Crystal & Symmetry & Method & Reflectance at a wavelength of 550 nm [%] \\
\hline
Au$_3$SnSr$_2$As$_4$ & P$\bar{4}$m2 & ML-r2SCAN & 46.5 \\
Zr7TiGe4C4 & P63/mcm & ML-r2SCAN & 50.5 \\